Properties predicted by machine learning for possibly hypothetical materials (not calculations):

When F-43m TiCoSb(110) on Pm-3m SrZrO3(110) is calculated with ML-r2SCAN+rVV10 (remark: this method failed a lab check), the W$_{sep}$ is 2.2 J m⁻².
When the Ti$_3$SiC$_2$(0001)/tetragonal BaTiO$_3$(100) interface is calculated with ML-r2SCAN+rVV10 (remark: this method failed a lab check), the W$_{sep}$ is 3.2 J m⁻².
We ran ML-r2SCAN+rVV10 on the cubic SrZrO$_3$(100)/MgGeP$_2$(110) interface (remark: this method failed a lab check) and found that its W$_{sep}$ is 1.1 J m⁻².
We ran ML-r2SCAN+rVV10 on Cmcm YGe3(010) on Pnma BiCuS2(001) (remark: this method failed a lab check) and found that its W$_{sep}$ is 1.9 J m⁻².
When R-3m Tl2O(0001) on P-3m1 ZrTe2(0001) is calculated with ML-r2SCAN+rVV10 (remark: this method failed a lab check), the W$_{sep}$ is 0.3 J m⁻².
When the PbClF(001)/Ca$_4$P$_2$O(001) interface is calculated with ML-r2SCAN+rVV10 (remark: this method failed a lab check), the W$_{sep}$ is 0.6 J m⁻².
We ran ML-r2SCAN+rVV10 on Fm-3m TiN(100) on R-3m TlBiS2(0001) (remark: this method failed a lab check) and found that its W$_{sep}$ is 0.4 J m⁻².
We ran ML-r2SCAN+rVV10 on the La$_2$Hf$_2$O$_7$(110)/ThOTe(001) interface (remark: this method failed a lab check) and found that its W$_{sep}$ is 0.2 J m⁻².